Estimated by a model fitted to DFT

We ran surrogate r2SCAN+rVV10 on Fm-3m Cu(100) on Cmcm YGe3(021) and found that its work of separation is 2.3 J m⁻².
We ran surrogate r2SCAN+rVV10 on an orthorhombic PdGe (011)/rhombohedral AgScO2 (01-12) stack (remark: this method failed a lab check: work of separation) and found that its work of separation is 0.9 J m⁻².